{"formula": "Ca3LaGa8Ru3Rh9", "sg": "P1", "xc": "ML-DFT-r2SCAN", "daylight through a 10 nm film [%]": 25}
{"formula": "barium lanthanum tin telluride (Ba₂LaSnTe₂)", "sg": "P3̄m1, #164", "xc": "ML-DFT-r2SCAN", "daylight through a 10 nm film [%]": 63}
{"formula": "palladium bismuth oxide (Pd₃BiO₈)", "sg": "R3̄m, #166", "xc": "ML-DFT-r2SCAN", "daylight through a 10 nm film [%]": 59}
{"formula": "Ti₂ZnPd₄Au₈ intermetallic", "sg": "P3̄1m, #162", "xc": "ML-DFT-r2SCAN", "daylight through a 10 nm film [%]": 17}
{"formula": "Sr2PdAgCr4", "sg": "I4/mmm", "xc": "ML-DFT-r2SCAN", "daylight through a 10 nm film [%]": 34}
{"formula": "Ba4BeGaN", "sg": "Cmcm", "xc": "ML-DFT-r2SCAN", "daylight through a 10 nm film [%]": 47}
{"formula": "CaPt₄Bi intermetallic", "sg": "F4̄3m, #216", "xc": "ML-DFT-r2SCAN", "daylight through a 10 nm film [%]": 20}
{"formula": "Ti2CoAl3", "sg": "P63/mmc", "xc": "ML-DFT-r2SCAN", "daylight through a 10 nm film [%]": 22}
{"formula": "Zn2Al3Sn", "sg": "Cmcm", "xc": "ML-DFT-r2SCAN", "daylight through a 10 nm film [%]": 9}
{"formula": "Ir₂Zn₃Ga intermetallic", "sg": "C2/c, #15", "xc": "ML-DFT-r2SCAN", "daylight through a 10 nm film [%]": 35}
{"formula": "Ba₆Ca₃Zn₈Sn₃Au₂", "sg": "I4̄m2, #119", "xc": "ML-DFT-r2SCAN", "daylight through a 10 nm film [%]": 32}
{"formula": "Y2Mg5In5Fe6W6", "sg": "Cmmm", "xc": "ML-DFT-r2SCAN", "daylight through a 10 nm film [%]": 21}
{"formula": "PdRh₆Ti₂ intermetallic", "sg": "C2/m, #12", "xc": "ML-DFT-r2SCAN", "daylight through a 10 nm film [%]": 11}
{"formula": "Ni₅GeTe₂", "sg": "I4/mmm, #139", "xc": "ML-r2SCAN+rVV10", "daylight through a 10 nm film [%]": 26}
{"formula": "Ni2TiGa", "sg": "P4/mmm", "xc": "ML-DFT-r2SCAN", "daylight through a 10 nm film [%]": 24}
{"formula": "Ir₂ZnSn₂ intermetallic", "sg": "P4/mbm, #127", "xc": "ML-DFT-r2SCAN", "daylight through a 10 nm film [%]": 31}
{"formula": "ZrNb2B4S", "sg": "P63/mmc", "xc": "ML-DFT-r2SCAN", "daylight through a 10 nm film [%]": 27}
{"formula": "strontium gold gallium silicide (Sr₂Au₆GaSi)", "sg": "R3̄m, #166", "xc": "ML-DFT-r2SCAN", "daylight through a 10 nm film [%]": 36}
{"formula": "Sr₄Mg₁₂Ga₇Ag intermetallic", "sg": "Fmmm, #69", "xc": "ML-DFT-r2SCAN", "daylight through a 10 nm film [%]": 23}
{"formula": "Y₅GeTe₅", "sg": "C2/m, #12", "xc": "ML-r2SCAN+rVV10", "daylight through a 10 nm film [%]": 51}
{"formula": "Ga₂Ag₂Ir₃Rh₉ intermetallic", "sg": "Pmna, #53", "xc": "ML-DFT-r2SCAN", "daylight through a 10 nm film [%]": 13}
{"formula": "WNi₃Ga₂ intermetallic", "sg": "P4/mmm, #123", "xc": "ML-DFT-r2SCAN", "daylight through a 10 nm film [%]": 29}
{"formula": "CoIn5Ga2", "sg": "Immm", "xc": "ML-DFT-r2SCAN", "daylight through a 10 nm film [%]": 11}
{"formula": "V2IrCo", "sg": "P4/mmm", "xc": "ML-DFT-r2SCAN", "daylight through a 10 nm film [%]": 11}